A fitted model's guesses for materials that may not exist

1. NiAs2 on H-terminated diamond(001): ML-r²SCAN with HSE06 band edges (remark: this method failed a lab check) electron injection barrier 4.91 eV